ML-r²SCAN gives RbFeZrF7 (P1) (at 300 K) an isotopically pure κ<sub>ph</sub> of 0.8 W m⁻¹ K⁻¹. ML-r²SCAN gives CaLaAgAu (F-43m) an ω<sub>p</sub> of 4.8 eV. ML-r²SCAN gives a (101) slab of tetragonal hafnium platinum arsenide (Hf<sub>4</sub>PtAs) (P4/mcc) a γ<sub>surf</sub> of 1.9 J/m². ML-r2SCAN+U predicts that monoclinic Pb<sub>2</sub>MnV<sub>2</sub>O<sub>8</sub>(OH) (P2<sub>1</sub>/m) has a predicted energy gap of 1.3 eV. ML-r2SCAN with HSE06 band edges predicts that the point defect C<sub>N</sub> in rhombohedral Sr<sub>5</sub>La<sub>2</sub>ScPaN<sub>8</sub> (R3) (remark: further charges may be stable) has a (+1/0) CTL above the VBM of 0.6 eV. ML-r2SCAN+rVV10 with HSE06 band edges predicts that ZnTiO<sub>3</sub>(0001) covered by Pt(001) has a barrier height Φ<sub>Bn</sub> of 2.6 eV. ML-r2SCAN+rVV10 gives Ca(001) on Ga2O3(010) (β-gallia structure) (remark: this method failed a lab check) a work of separation (WoS) of 2.7 J/m². ML-r2SCAN with HSE06 band edges predicts that a film of CoSi on AlN(000-1) (remark: this method failed a lab check) has a barrier height Φ<sub>Bn</sub> of 1.8 eV. ML-r2SCAN+rVV10 with HSE06 band edges gives Sc<sub>2</sub>Si<sub>2</sub>O<sub>7</sub>(111) covered by Ta(110) a barrier height Φ<sub>Bn</sub> of 1.8 eV. ML-r2SCAN+U predicts that the (011) surface of SrCr(SeO3)2 (P21/c) (from the bulk band edges) has an ionisation energy of 5.4 eV. ML-r2SCAN+rVV10 gives a-GeAsTe (atomic ratio Ge:As:Te = 9:9:82) (remark: a learned potential made the glass) a material density of 5.5 g/cm^3. an ML model of a learned potential predicts that amorphous As25Ge10S65 has a mass density ρ<sub>m</sub> of 2.7 g/cm^3.